These calculated values have been blurred a little, so none is exact

approximate DFT-HSE06 run on 4H-SiC (P63mc), Be on Si's site next to Be on Si's site (remark: Be_Si–Be_Si(0) may not be converged; Be_Si–Be_Si can rearrange into a lower defect) finished: E_b for neutral pair from neutral constituents (isolated defects minus complex) = 0.82 eV
approximate DFT-HSE06 run on o-HfO2 (Pca21, No. 29), Sr-H pair (Sr(Hf)–H(i)) finished: E_b for Sr(Hf)[-2] + H(i)[+1] ⇌ (Sr(Hf)–H(i))[-1] (isolated defects minus complex) = 0.23 eV
approximate DFT-HSE06 run on cubic ZnSe, Cl-Cl pair (Cl(Se)–Cl(Se)) (remark: the host may rearrange around Cl_Se–Cl_Se(0)) finished: E_b for Cl(Se)[+1] + Cl(Se)[+1] + 2 e⁻ ⇌ (Cl(Se)–Cl(Se))[0] (isolated defects minus complex) = 0.39 eV
approximate DFT-HSE06 run on zinc-blende InP (F-43m), Se on P's site next to interstitial H finished: E_b for Se(P)[+1] + H(i)[+1] ⇌ (Se(P)–H(i))[+2] (isolated defects minus complex) = -0.4 eV
approximate DFT-HSE06 run on wurtzite ZnO (P63mc, No. 186), Cu-N pair (Cu(Zn)–N(O)) finished: E_b for Cu(Zn)[0] + N(O)[0] ⇌ (Cu(Zn)–N(O))[0] (isolated defects minus complex) = 0.23 eV
approximate DFT-r2SCAN run on tetragonal TiO2 (I41/amd, No. 141), migration of the Ar interstitial, anatase, neutral charge state finished: barrier to long-range migration in three dimensions = 0.52 eV
approximate DFT-HSE06 run on alpha-quartz SiO2 (P3221, No. 154), F-F pair (F(i)–F(i)) (remark: the host may rearrange around F_i–F_i(0); F_i can rearrange into a lower defect) finished: E_b for neutral pair from neutral constituents (isolated defects minus complex) = 2.24 eV
approximate DFT-r2SCAN run on tetragonal GeO2 (P42/mnm, No. 136), migration of the Mo interstitial, rutile, 5+ charge state, unpaired electrons: 1 (remark: r2SCAN's barrier changed by +0.49 eV from the smaller supercell to the larger, so it may not be converged in the cell's size) finished: migration barrier height along [0 1 0] = 3.01 eV